We used a machine-learned model to estimate what the named method would give for every value below; these are not calculations or measurements. Some random noise has been added.

Here the pair binding energy (neutral charge states, negative if unbound) for a defect pair in Si (Fd-3m) with an extra S atom between lattice sites next to one Cr atom in an interstitial position is given by estimated HSE06 as 0.7 eV.
With the estimated HSE06 functional, the pairing energy (isolated neutral defects minus neutral pair, positive if bound) for a defect pair in germanium with substitutional As next to substitutional Bi works out to 0.36 eV.
Our estimated HSE06 estimate of the pair binding energy (energy of the isolated neutral defects minus that of the neutral pair) for substitutional Zr on the Si site and interstitial Zn side by side in SiGe is 3.1 eV.
The table lists the estimated HSE06 binding energy (energy released when two neutral defects form a neutral pair) for Zr at an interstitial site and the B_i defect on neighbouring sites in SiGe (F-43m) as 2.2 eV.
Going by estimated HSE06, the neutral complex binding energy for the nearest-neighbour configuration of an interstitial Al atom and the Au interstitial in Ge (Fd-3m) should be 1.2 eV.
What does estimated HSE06 give for the capture energy (drop in energy on adding one neutral interstitial to the neutral cluster) of the Cl_i defect added to the vacancy-centred Al3V cluster in Ge (Fd-3m)? about 4.6 eV.
